Machine-learning estimates, not calculations

Formula  Case  Functional  Binding energy of the complex (energy released on pairing) for Ti_Hf′′ + H_i′ → (Ti_Hf-H_i)′′′ [eV]
monoclinic hafnia  H_i-Ti_Hf associate  estimated HSE06 hybrid DFT  -0.36